Properties predicted by machine learning for real and hypothetical materials

ML-r2SCAN+rVV10 predicts that the Ir(001)/B-terminated CuAl2-structured Mo2B(001) interface (remark: this method failed a lab check) has an ideal work of separation (W_sep) of 5.57 J/m².
ML-r2SCAN+rVV10 gives the Mg(10-10)/SmSF(001) interface (remark: this method failed a lab check) a separation work of 0.79 J/m².
ML-r2SCAN+U predicts that Mn4Os2O9 (space group I41md) has an enthalpy of formation of -1.67 eV atom⁻¹.
ML-r2SCAN+U predicts that monoclinic MnRhO4 (space group P21/c, #14) has an incompressibility of 233 GPa.
ML-r²SCAN predicts that the (10-11) surface plane of rhombohedral BaSnO3 (barium stannate) (space group R-3, #148) (from the bulk band edges) has a valence band maximum below the vacuum level of 5.47 eV.
ML-HSE06 predicts that MnB2O4 (space group I-4) has a total (electronic + ionic) dielectric constant of 10.3.
ML-r²SCAN predicts that hexagonal MgSc4Si3O13 (space group P63, #173) (T = 300 K) has a lattice thermal conductivity without isotope scattering of 3.8 W/m-K.
ML-r²SCAN predicts that Na8InGa17(N3)8N18 (space group Pm) has a rigidity modulus of 43.2 GPa.
ML-r²SCAN gives the (1 1 6) tetragonal LuIr2Bi2 surface (space group I4/mmm, #139) a WF of 3.95 eV.
ML-r2SCAN with HSE06 band edges predicts that a neodymium atom occupying an antimony lattice site (Nd_Sb) in rhombohedral Ba2LaSbO6 (space group R-3, #148) (remark: further charges may be stable; 4f levels left out) has an acceptor ionization energy (0/-) of 1.12 eV.
ML-r2SCAN+rVV10 with HSE06 band edges gives ML ZrS2 contacted by Re(10-10) (remark: this method failed a lab check) a Schottky barrier height for electrons of 0.69 eV.
ML-HSE06 gives Cd3B6Cl2O11 (space group P21/c) a predicted Eg of 5.06 eV.
ML-HSE06 gives rhombohedral Ra2BiNbO6 (space group R-3, #148) a high-frequency relative permittivity of 5.10.
ML-r2SCAN+rVV10 predicts that monoclinic Ba6GeP2 (space group C2/m, #12) has a predicted Eg of 0.00 eV.
ML-HSE06 predicts that Ni4ZrTi3O12 (space group R3m) has a predicted Eg of 3.90 eV.
ML-r2SCAN+rVV10 predicts that a-In22Sb19S59 (at.%) (remark: a learned potential made the glass) has a ΔEf of -0.43 eV atom⁻¹.
ML-r²SCAN predicts that the (1 0 -1) monoclinic Y2PtSn surface (space group Pm, #6) has a WF of 3.57 eV.
ML-r2SCAN+rVV10 with HSE06 band edges predicts that MgPd(110) on Sr4P2O(001) (remark: this method failed a lab check) has a Schottky barrier height for electrons of 0.44 eV.
ML-r2SCAN+rVV10 gives ML HfSe2 contacted by Ta2Se an unrelaxed separation energy per unit area of 0.38 J/m².
ML-r2SCAN+rVV10 gives monoclinic PmTaBr8 (space group P21/c, #14) (remark: without LO-TO splitting) an ω_max(Γ) of 242 cm^-1.
ML-r2SCAN+rVV10 gives amorphous Hf58Al42 oxynitride with 34% N (remark: a learned potential made the glass) a Young's modulus of 166 GPa.
ML-r²SCAN gives tetragonal Pr3Ti8Al9Zn7Ru (space group P4mm, #99) an electrical resistivity at 300 K of 65 μΩ-cm.
ML-r²SCAN gives a crystalline NbVC2 gate on a-ZrO2, interfacial oxygen 7 nm⁻² (remark: a learned potential made the glass; this method failed a lab check) a metal gate effective work function of 4.06 eV.
ML-r2SCAN with HSE06 band edges gives a nickel atom occupying a germanium lattice site (Ni_Ge) in monoclinic Be2Ge2As3P (space group C2, #5) (remark: further charges may be stable) an acceptor ionization energy (0/-) of 0.40 eV.